Estimated by a model fitted to DFT

ML-predicted r2SCAN+rVV10 run on zircon-type ZrSiO4(100) with a monoclinic NbSb2(20-1) overlayer (remark: this method failed a lab check: work of separation) finished: interface separation energy = 0.54 J m⁻²
ML-predicted r2SCAN+rVV10 run on 4H SiC(0001)A with a monoclinic V2O5(001) overlayer finished: interface separation energy = 2.17 J m⁻²
ML-predicted r2SCAN+rVV10 run on trigonal SiO2(10-11) with a hexagonal Ru(0001) overlayer (remark: this method failed a lab check: work of separation) finished: interface separation energy = 2.36 J m⁻²
ML-predicted r2SCAN+rVV10 run on rhombohedral Ba2NF(10-14) with a rock-salt KF(100) overlayer finished: interface separation energy = 0.38 J m⁻²
ML-predicted r2SCAN+rVV10 run on orthorhombic ZrGe2(021) with an orthorhombic Co2Si(001) overlayer finished: interface separation energy = 3.02 J m⁻²
ML-predicted r2SCAN+rVV10 run on film of La(001) on MgF2(110) (remark: this method failed a lab check: a work of adhesion's change between two substrates) finished: work of interfacial separation per unit area = 0.7 J m⁻²
ML-predicted r2SCAN+rVV10 run on orthorhombic Ge2ON2(100) with a CsCl-type NdZn(110) overlayer (remark: this method failed a lab check: work of separation) finished: interface separation energy = 3.08 J m⁻²
ML-predicted r2SCAN+rVV10 run on rhombohedral NiS(11-20) with a hexagonal AlB2(10-12) overlayer finished: interface separation energy = 1.92 J m⁻²
ML-predicted r2SCAN+rVV10 run on SiC(110) [F-43m] with a hexagonal AlB2(0001) overlayer (remark: this method failed a lab check: work of separation) finished: interface separation energy = 2.91 J m⁻²
ML-predicted r2SCAN+rVV10 run on cubic PbSe(110) with an orthorhombic InOF(101) overlayer finished: interface separation energy = 0.76 J m⁻²
ML-predicted r2SCAN+rVV10 run on CsCl-type SmRh(100) with a hexagonal ZrB2(10-11) overlayer finished: interface separation energy = 4.22 J m⁻²
ML-predicted r2SCAN+rVV10 run on rhombohedral CaPtF6(01-12) with a tetragonal CrO2(101) overlayer (remark: this method failed a lab check: work of separation) finished: interface separation energy = 1 J m⁻²
ML-predicted r2SCAN+rVV10 run on P63mc CdSe(11-20) on R-3m RbTmO2(10-14) finished: interface separation energy = 0.59 J m⁻²
ML-predicted r2SCAN+rVV10 run on Ag(001) on Mg-ended MgB2(0001) (aluminium diboride structure) (remark: this method has passed no lab check, and failed one on pairs that react) finished: work of interfacial separation per unit area = 2.29 J m⁻²
ML-predicted r2SCAN+rVV10 run on TiO2(110) [P4_2/mnm] with a rhombohedral ZrCl2(0001) overlayer finished: interface separation energy = 0.32 J m⁻²
ML-predicted r2SCAN+rVV10 run on monoclinic SrSiO3(100) with a cubic SrO(100) overlayer finished: interface separation energy = 0.67 J m⁻²
ML-predicted r2SCAN+rVV10 run on rhombohedral InF3(10-14) with a β-Mo2N(101) overlayer (remark: this method failed a lab check: work of separation) finished: interface separation energy = 2.38 J m⁻²
ML-predicted r2SCAN+rVV10 run on tetragonal Zr3Si(100) with a hexagonal Ti(10-11) overlayer finished: interface separation energy = 3.83 J m⁻²
ML-predicted r2SCAN+rVV10 run on CsCl-type ThTe(110) with an orthorhombic SrNbO3(101) overlayer finished: interface separation energy = 1.99 J m⁻²
ML-predicted r2SCAN+rVV10 run on Fd-3m ZrW2(111) on R-3m MgB9N(0001) (remark: this method failed a lab check: work of separation) finished: interface separation energy = 6.1 J m⁻²
ML-predicted r2SCAN+rVV10 run on I4/mmm TiAl3(101) on P63/mmc AuSn(10-11) finished: interface separation energy = 2.54 J m⁻²
ML-predicted r2SCAN+rVV10 run on tetragonal FePt(101) with a tetragonal CoPt(100) overlayer finished: interface separation energy = 3.89 J m⁻²
ML-predicted r2SCAN+rVV10 run on anti-PbCl2-type Cs2S(100) with a trirutile MgSb2O6(001) overlayer finished: interface separation energy = 0.8 J m⁻²
ML-predicted r2SCAN+rVV10 run on orthorhombic CrB(010) with a B2 TiRe(111) overlayer finished: interface separation energy = 5.21 J m⁻²